Short answer: ML-estimated lattice thermal conductivity of MnPrCuS3 is 1.24 W m⁻¹ K⁻¹.